Crystal, Method, Remark, Ec − EF at the interface [eV]
monolayer MoSe2 on Ni(100), ML-r²SCAN+rVV10 with HSE06 band edges, this method failed a lab check, 0.83
ZrC(100)/monolayer SnO contact, ML-r²SCAN+rVV10 with HSE06 band edges, this method failed a lab check, 1.81